AlIn2Pt2RhZr3 [No. 38], (010) face; an ML model of the study of adsorption in HSE06+D4 (starting from r2SCAN's structures); HSE06-D4 adsorption energy of CO: -2.14 eV
Gd2ReO5 (gadolinium rhenium oxide) [No. 85], (001) face; ML-RPBE; E_ads(N) from RPBE: 1.40 eV
As2C3Zr5 [No. 166], (0001) face; ML-RPBE; E_ads(O) from RPBE: -1.98 eV
Au2CoGe [No. 123], (102) face; an ML model of the study of adsorption in HSE06+D4 (starting from r2SCAN's structures); energy of adsorption of nitrogen from D4-corrected HSE06: 0.95 eV
Zr-Cu-Zn compound ZrCuZn [No. 62], (101) face; an ML model of the study of adsorption in HSE06 (starting from r2SCAN's structures); HSE06 adsorption energy of CO: -2.27 eV
Sc-Al compound ScAl2 [No. 194], (10-10) face; ML-r2SCAN meta-GGA; r²SCAN ΔE_ads(O): -2.93 eV
Mn-Ga-Ni-Rh compound Mn4Ga4Ni3Rh9 [No. 160], (10-11) face; an ML model of the study of adsorption in HSE06 (starting from r2SCAN's structures); Ead of H using HSE06: -0.78 eV
La2Y2Ge3 (lanthanum yttrium germanide) [No. 160], (01-18) face; ML-r2SCAN meta-GGA; r²SCAN ΔE_ads(H): -0.90 eV
Mg-Cu compound Mg9Cu4 [No. 139], (100) face; ML-r2SCAN meta-GGA; r²SCAN ΔE_ads(F): -2.52 eV
HfTi5N5 (hafnium titanium nitride) [No. 12], (010) face; an ML model of the study of adsorption in HSE06+D4 (starting from r2SCAN's structures); HSE06-D4 adsorption energy of OH: -1.76 eV
CMg7O9Sc17 [No. 5], (10-1) face; ML-r2SCAN meta-GGA; CO adsorption energy (r2SCAN): -3.26 eV
Al-Au compound AlAu4 [No. 87], (121) face; ML-r2SCAN meta-GGA; OOH adsorption energy (r2SCAN): 3.03 eV
Ni-Pd compound Ni3Pd4 [No. 10], (001) face; ML-RPBE; E_ads(C) from RPBE: 2.46 eV
PaVC2 (protactinium vanadium carbide) [No. 38], (100) face; an ML model of the study of adsorption in HSE06+D4 (starting from r2SCAN's structures); HSE06-D4 adsorption energy of OH: -2.07 eV
LaFeN3 (lanthanum iron nitride) [No. 12], (401) face; ML-RPBE; E_ads(H) from RPBE: -0.12 eV
Th-Ga-Pd-Ru compound ThGa5Pd5Ru3 [No. 12], (010) face; ML-r2SCAN meta-GGA; r²SCAN ΔE_ads(C): 2.65 eV
Nb-Rh-Au compound Nb6RhAu [No. 157], (2-1-12) face; ML-r2SCAN meta-GGA; r²SCAN ΔE_ads(H): -1.07 eV
CuSi2Te [No. 63], (010) face; ML-BEEF-vdW, on RPBE's structures; ΔE_ads of O* (DFT, BEEF-vdW): 1.38 eV
TaNbO5 [P-1], (1-21) surface; ML-RPBE; E_ads(H) from RPBE: 0.37 eV
Rh-Sn compound Rh3Sn [No. 194], (10-10) face; ML-r2SCAN meta-GGA; CO adsorption energy (r2SCAN): -2.08 eV
Sc2IrPt3Ge4 (scandium iridium platinum germanide) [No. 166], (01-12) face; ML-r2SCAN meta-GGA; r²SCAN ΔE_ads(C): 2.81 eV
RuTaGaC (ruthenium tantalum gallium carbide) [No. 164], (0001) face; ML-RPBE; E_ads(H) from RPBE: -0.43 eV
Au-Sn compound AuSn3 [No. 121], (001) face; ML-r2SCAN meta-GGA; r²SCAN ΔE_ads(H): 0.29 eV
Ti3IrTe6 (titanium iridium telluride) [No. 148], (0001) face; an ML model of the study of adsorption in HSE06 (starting from r2SCAN's structures); Ead of S using HSE06: -0.65 eV